A fitted model's guesses.

ML-r²SCAN gives NdMg2Cu9 (P63/mmc) a shear modulus of 43.6 GPa.
ML-r²SCAN predicts that orthorhombic Ca₃Mg₂Cu (Cmcm, No. 63) has a shear modulus of 13.4 GPa.
ML-r²SCAN gives orthorhombic In₃Cu₃As₂PO₁₅ (Pnma, No. 62) a shear modulus of 50 GPa.
ML-r²SCAN+U gives rhombohedral YMgAuO₃ (R-3m, No. 166) a shear modulus of 38.7 GPa.
ML-r²SCAN gives orthorhombic AgGe₂Sb₅SeS₁₀ (Pnnm, No. 58) a shear modulus of 13.3 GPa.
ML-r²SCAN predicts that triclinic NiAsO₂ (P1, No. 1) has a shear modulus of 38.6 GPa.
ML-r²SCAN+rVV10 gives CaSi3 (Pm-3m) a shear modulus of 62 GPa.
ML-r²SCAN+rVV10 predicts that In8Y (I4/mmm) has a shear modulus of 9.9 GPa.
ML-r²SCAN predicts that triclinic Ba₉Ta₂O(SeN₂)N₈ (P-1, No. 2) has a shear modulus of 25.0 GPa.
ML-r²SCAN+rVV10 predicts that Sr6MgZn2P6 (Cmc21) has a shear modulus of 31.8 GPa.
ML-r²SCAN predicts that rhombohedral Hf₆Zn₇Fe₇Cu₄ (R-3m, No. 166) has a shear modulus of 55 GPa.
ML-r²SCAN gives monoclinic Y₆SnP₂Se₃ (C2/m, No. 12) a shear modulus of 50 GPa.